Estimates from a network trained on simulations for possibly hypothetical materials:

## silver-silicon-antimony-tellurium glass (17 at.% Ag, 26 at.% Si, 27 at.% Sb and 30 at.% Te)
ML-r²SCAN+rVV10 results
remark: a learned potential made the glass
mass density: 5.8 g/cm^3